Machine-learning estimates, not calculations

Crystal & Functional & Work of interfacial separation [J m⁻²] \\
\hline
film of HfTe2(0001) on Ti3InN(111) & estimated r²SCAN+rVV10 & 1.1 \\